Compound; Symmetry; Method; Formation enthalpy [eV per atom]
indium bismuth oxide (InBiO3); Pnma; ML-r²SCAN; -1.5